Estimated by a model fitted to DFT

Formula, Method, Remark, Work of separation W_sep [J/m2]
Pt₃Sn (111)/Sn-terminated orthorhombic perovskite-type SrSnO₃ (010) interface, ML-predicted r2SCAN+rVV10, this method failed a lab check: a work of adhesion's change between two substrates, 1.71
Fd-3m HfMo2(110) on P-1 HfZrO4(001) [baddeleyite (001)], ML-predicted r2SCAN+rVV10, this method failed a lab check: work of separation, 2.65
tetragonal PbTiO₃ (100) on a HfSe₃ (001) substrate, ML-predicted r2SCAN+rVV10, -, 0.44
YSe (100) on a WSi₂ (001) substrate, ML-predicted r2SCAN+rVV10, -, 1.92
V₅Si₃ (100) on an AuSn (10-11) substrate, ML-predicted r2SCAN+rVV10, -, 3.16
Ni₃Si (111) on a Zr (0001) substrate, ML-predicted r2SCAN+rVV10, -, 4.5
RbErS₂ (0001) on a La₂GeI₂ (0001) substrate, ML-predicted r2SCAN+rVV10, -, 0.23
TiRu (111) on an Ag (110) substrate, ML-predicted r2SCAN+rVV10, -, 2.93
Fm-3m HfC(100) on Cmcm HfGe2(010), ML-predicted r2SCAN+rVV10, -, 2.31
Cu₃Al (100) on a RuAl (110) substrate, ML-predicted r2SCAN+rVV10, -, 3.74
R-3m PdCoO2(01-12) on Fm-3m LaSb(100), ML-predicted r2SCAN+rVV10, -, 1.79
Cu (100) on a Li₂Se (111) substrate, ML-predicted r2SCAN+rVV10, this method failed a lab check: work of separation, 0.74
TmAu (100) on an ErAs (100) substrate, ML-predicted r2SCAN+rVV10, -, 2
Cu₃Al (100) on a Zr (10-10) substrate, ML-predicted r2SCAN+rVV10, -, 3.43
R-3m Y2C(0001) on Fm-3m PbSe(100), ML-predicted r2SCAN+rVV10, this method failed a lab check: work of separation, 2.24
LuNiSb (100) on a LaCuOS (001) substrate, ML-predicted r2SCAN+rVV10, -, 1.8